Surrogate-model predictions

Task: estimate the estimated hybrid DFT (HSE06) result for a defect pair of a Nb substitutional on Hf and a W substitutional on Hf (NbHf–WHf) in monoclinic HfO2 (remark: shallow levels aren't counted).
Answer: transition level above valence band (+1/0) 3.75 eV

Q: What does ML-hybrid DFT (HSE06) give for O on C's site next to Ru on C's site in 4H-SiC (P63mc) (remark: shallow levels aren't counted)?
A: The transition level above valence band (0/-1) is 2.72 eV.

Q: What does estimated hybrid DFT (HSE06) give for a defect pair of a Be substitutional on Ge and a Ni substitutional on Ge (BeGe–NiGe) in hexagonal GeO2 (remark: shallow levels aren't counted)?
A: The transition level above valence band (0/-1) is 2.47 eV.

Task: estimate the ML-hybrid DFT (HSE06) result for a defect pair of a Fe substitutional on Ti and a Ge substitutional on Ti (FeTi–GeTi) in anatase O2Ti (remark: shallow levels aren't counted).
Answer: transition level above valence band (0/-1) 1.47 eV

Q: What does surrogate hybrid DFT (HSE06) give for Cl on O's site next to Li on Ga's site in β-Ga2O3 (C2/m) (remark: shallow levels aren't counted)?
A: The transition level above valence band (+1/0) is 1.15 eV.

Q: What does ML-predicted hybrid DFT (HSE06) give for a defect pair of an As substitutional on O and a K substitutional on Y (AsO–KY) in bixbyite O3Y2 (remark: shallow levels aren't counted)?
A: The transition level above valence band (+1/0) is 2.59 eV.

Task: estimate the ML-hybrid DFT (HSE06) result for a defect pair of a single vacancy and a Cu interstitial defect (v_{C}–Cu_{i}) in cubic C (Fd-3m, No. 227) (remark: shallow levels aren't counted).
Answer: transition level above valence band (-1/-2) 4.71 eV

Task: estimate the ML-predicted hybrid DFT (HSE06) result for a defect pair of a Mg substitutional on In and a Si substitutional on Ga (MgIn–SiGa) in monoclinic indium gallium zinc oxide (InGaZnO4) (P2/m, No. 10) (an ordered alloy) (remark: shallow levels aren't counted).
Answer: transition level above valence band (+1/0) 0.22 eV

Q: What does ML-estimated hybrid DFT (HSE06) give for a defect pair of a Li substitutional on Hf and a native O interstitial (Li_{Hf}–O_{i}) in monoclinic hafnium zirconium oxide (HfZrO4) (Pc, No. 7) (an ordered alloy) (remark: shallow levels aren't counted)?
A: The transition level above valence band (-3/-5) is 2.82 eV.

Task: estimate the surrogate hybrid DFT (HSE06) result for a defect pair of a W substitutional on In and a native In interstitial (W_{In}–In_{i}) in indium phosphide (InP) (remark: shallow levels aren't counted).
Answer: transition level above valence band (+1/0) 1.24 eV

Q: What does ML-estimated hybrid DFT (HSE06) give for a defect pair of a S substitutional on O and a N interstitial defect (S_{O}–N_{i}) in cubic In2O3 (remark: shallow levels aren't counted)?
A: The transition level above valence band (+3/+1) is 1.54 eV.

Q: What does ML-estimated hybrid DFT (HSE06) give for a defect pair of an As substitutional on O and a F substitutional on O (AsO–FO) in rutile O2Sn (P42/mnm, No. 136) (remark: shallow levels aren't counted)?
A: The transition level above valence band (+1/0) is 1.79 eV.

Q: What does surrogate hybrid DFT (HSE06) give for a defect pair of an Ag substitutional on Al and a Ti substitutional on Al (AgAl–TiAl) in aluminum nitride (AlN) (remark: shallow levels aren't counted)?
A: The transition level above valence band (+1/0) is 0.7 eV.

Q: What does surrogate hybrid DFT (HSE06) give for a defect pair of a Hf substitutional on La and a Re substitutional on La (HfLa–ReLa) in rhombohedral AlLaO3 (R-3c, No. 167) (remark: shallow levels aren't counted)?
A: The transition level above valence band (+3/+2) is 2.45 eV.

Q: What does surrogate hybrid DFT (HSE06) give for a defect pair of a S substitutional on O and a Fe interstitial defect (S_{O}–Fe_{i}) in baddeleyite (O2Zr) (remark: shallow levels aren't counted)?
A: The transition level above valence band (+5/+4) is 1.18 eV.

Q: What does estimated hybrid DFT (HSE06) give for a defect pair of a Si substitutional on Al and a Na interstitial defect (Si_{Al}–Na_{i}) in α-Al2O3 (remark: shallow levels aren't counted)?
A: The transition level above valence band (0/-2) is 7.3 eV.

Task: estimate the surrogate hybrid DFT (HSE06) result for a defect pair of a Mo substitutional on B and a Sn substitutional on B (MoB–SnB) in h-BN (remark: shallow levels aren't counted).
Answer: transition level above valence band (+1/0) 2.61 eV

Task: estimate the ML-estimated hybrid DFT (HSE06) result for a defect pair of an As substitutional on N and a Re substitutional on Ga (AsN–ReGa) in gallium nitride (GaN) (remark: shallow levels aren't counted).
Answer: transition level above valence band (+1/0) 2.51 eV

Q: What does ML-estimated hybrid DFT (HSE06) give for a defect pair of a Na substitutional on Mg and a Ni interstitial defect (Na_{Mg}–Ni_{i}) in magnesium oxide (MgO) (remark: shallow levels aren't counted)?
A: The transition level above valence band (0/-1) is 4.58 eV.

Q: What does surrogate hybrid DFT (HSE06) give for a defect pair of a Ca substitutional on Si and a Li interstitial defect (Ca_{Si}–Li_{i}) in α-quartz O2Si (P3221, No. 154) (remark: shallow levels aren't counted)?
A: The transition level above valence band (0/-1) is 2.15 eV.

Q: What does surrogate hybrid DFT (HSE06) give for a defect pair of a Na interstitial defect and a native Si interstitial (Na_{i}–Si_{i}) in Si (remark: shallow levels aren't counted)?
A: The transition level above valence band (+3/+1) is 0.16 eV.

Q: What does ML-estimated hybrid DFT (HSE06) give for a defect pair of a K substitutional on W and a Lu substitutional on W (KW–LuW) in 2H-Se2W (remark: shallow levels aren't counted)?
A: The transition level above valence band (0/-1) is 0.68 eV.

Task: estimate the surrogate hybrid DFT (HSE06) result for a defect pair of a Mn substitutional on Si and a Sr substitutional on Si (MnSi–SrSi) in β-N4Si3 (remark: shallow levels aren't counted).
Answer: transition level above valence band (-3/-4) 4.29 eV

Q: What does ML-hybrid DFT (HSE06) give for a defect pair of an Al substitutional on Ti and a Mg substitutional on Ti (AlTi–MgTi) in tetragonal O3SrTi (remark: shallow levels aren't counted)?
A: The transition level above valence band (-1/-3) is 0.9 eV.